Values estimated by a neural network (not first-principles results):

## Co2Si(001) deposited on CaO(100), fit 2
ML-r²SCAN+rVV10 with HSE06 band edges results
remark: this method failed a lab check
barrier height Φ_Bn: 2.35 eV

## Ca2La2O3Se2 (space group #139)
ML-hybrid DFT (HSE06) results
predicted bandgap: 3.38 eV

## CoPt6W(100) surface (space group #12)
ML-DFT (r2SCAN) results
surface energy: 2.16 J/m^2

## amorphous Sc80As20 oxide
ML-DFT (r2SCAN) results
remark: a learned potential made the glass
predicted E_gap (incl. tail states): 3.80 eV

## GeTe2(0001) surface (space group #164)
ML-r²SCAN+rVV10 results
vacuum work function: 5.12 eV

## Hf0.9Ta0.1O1.49N0.37 on Si
ML-r²SCAN with hybrid band edges results
remark: a learned potential made the glass; this method failed a lab check
ΔE_c (Hf0.9Ta0.1O1.49N0.37 minus Si): 1.04 eV

## BaGeSe2 (space group P21)
ML-hybrid DFT (HSE06) results
predicted bandgap: 1.86 eV

## Ca7YCo2O12 (space group R3)
ML-r²SCAN+U results
ΔE_f: -2.76 eV per atom

## amorphous As16Si74Ge10
ML-r²SCAN+D3 results
remark: a learned potential made the glass
energy of formation (E_form): -0.40 eV per atom

## amorphous Sb17Ge7In8Se68
ML-r²SCAN+rVV10 results
remark: a learned potential made the glass
material density: 4.92 g/cm^3

## Cu2Mg3O5 (space group C2/m)
ML-r²SCAN+U results
remark: without LO-TO splitting
highest optical phonon frequency at Γ: 604 cm⁻¹

## Ca2Mg42SrTi3 (space group #225)
ML-DFT (r2SCAN) results
plasma frequency: 2.37 eV

## AuSc3(114) surface (space group #139)
ML-DFT (r2SCAN) results
vacuum work function: 3.52 eV

## Fe4O11V4 (space group #6)
ML-r²SCAN+U and HSE06 results
optical permittivity ε_opt: 6.66

## IrCo/HfO2
ML-DFT (r2SCAN) results
remark: a learned potential made the glass
work of separation with slabs frozen at the interface geometry: 2.15 J/m^2

## Mg3B2H9Os2 (space group Fm-3m)
ML-r²SCANh results
ε_s: 16.8

## ZnCdSe (31.25% Zn)/In0.875Ga0.125As0.6875P0.3125 heterostructure on GaAs(001)
ML-HSE06 + spin-orbit coupling results
remark: this method failed a lab check
CBO (In0.875Ga0.125As0.6875P0.3125 relative to Zn0.3125Cd0.6875Se): -0.03 eV

## PaS3Sc(131) surface (space group #63)
ML-DFT (r2SCAN) results
surface energy: 0.88 J/m^2

## amorphous La2O3-Na2O (37 mol% Na2O, balance La2O3)
ML-r²SCAN+rVV10 results
remark: a learned potential made the glass
formation energy relative to the pure elements: -3.08 eV per atom

## amorphous Zr0.64Lu0.23Sc0.08Al0.05OxNy (N/(N+O) = 0.95)
ML-DFT (r2SCAN) results
remark: a learned potential made the glass
ε(0): 26.0

## LiSm4Ni (space group F-43m)
ML-DFT (r2SCAN) results
B_0: 40.9 GPa

## Rb2ScSe4Y (space group #10)
ML-r²SCAN+rVV10 results
electron effective mass: 0.66 m_0

## Co with Li in solid solution (600 K)
ML-DFT (r2SCAN) results
grain boundary segregation free energy: -0.24 eV

## Ag6PdZn5 (space group #71)
ML-DFT (r2SCAN) results
ΔE_f: -0.08 eV per atom

## Ta with Zr in solid solution (750 K)
ML-DFT (r2SCAN) results
grain boundary segregation free energy: -0.52 eV

## orthorhombic perovskite-structured NaTaO3(010) with a TiN(001) overlayer
ML-r²SCAN+rVV10 results
remark: this method failed a lab check
ideal work of separation: 0.69 J/m^2

## Cd2O3 (space group C2/m)
ML-DFT (r2SCAN) results
optical permittivity ε_opt: 5.45

## CeO2(111) with a Mo5Si3(101) overlayer
ML-r²SCAN+rVV10 results
remark: this method failed a lab check
ideal work of separation: 2.29 J/m^2

## MoNb/SiO2
ML-DFT (r2SCAN) results
remark: a learned potential made the glass; this method failed a lab check
effective work function (EWF): 3.93 eV

## crystalline Mo3NbN4/HfO2
ML-DFT (r2SCAN) results
remark: a learned potential made the glass
work of separation with slabs frozen at the interface geometry: 2.17 J/m^2

## N4NbSc2Zr (space group #12)
ML-PBEsol + spin-orbit coupling results
electrical resistivity at 300 K: 22.3 μΩ-cm

## Ge/In0.25Al0.125Ga0.625As heterostructure on Al0.0625Ga0.9375As(001)
ML-HSE06 + spin-orbit coupling results
remark: this method failed a lab check
VBO (Ge relative to In0.25Al0.125Ga0.625As): 0.53 eV